Properties predicted by machine learning:

ML-DFT (r2SCAN) gives CuB5S8 (F-43m, No. 216) (temperature: 300 K) a lattice thermal conductivity of a polycrystal with 100 nm grains of 5.6 W/m·K.
ML-DFT (r2SCAN) predicts that B3Ga5O12 (Ia-3d, No. 230) (temperature: 300 K) has a lattice thermal conductivity of a polycrystal with 100 nm grains of 3.81 W/m·K.
ML-DFT (r2SCAN) gives BaSi2B2O8 (Pnma) (at 300 K) a lattice thermal conductivity of a polycrystal with 100 nm grains of 3.10 W/m·K.
ML-DFT (r2SCAN) predicts that Cu6SnWSe8 (F-43m) (at 300 K) has a lattice thermal conductivity of a polycrystal with 100 nm grains of 2.27 W/m·K.
ML-DFT (r2SCAN) gives CaMgZr2As4O16 (P1, No. 1) (temperature: 300 K) a lattice thermal conductivity of a polycrystal with 100 nm grains of 1.42 W/m·K.
ML-r2SCAN+rVV10 predicts that Ba3In2AsP3 (P21/m) (at 300 K) has a lattice thermal conductivity of a polycrystal with 100 nm grains of 1.12 W/m·K.
ML-r2SCAN+rVV10 gives Cs4Sr5Cd3Cl20 (P2_12_12, No. 18) (temperature: 300 K) a lattice thermal conductivity of a polycrystal with 100 nm grains of 0.47 W/m·K.
ML-DFT (r2SCAN) gives Mg9Co3SnSO13 (Pnnm) (at 300 K) a lattice thermal conductivity of a polycrystal with 100 nm grains of 5.8 W/m·K.